{"formula": "Pmc2₁ InGaN₂ (010) [wurtzite (10-10)] with a R3̄ ZnPdF₆ (011̄2) overlayer", "xc": "ML-r2SCAN+rVV10 with HSE06 band edges", "conduction offset (film less substrate) [eV]": -0.3}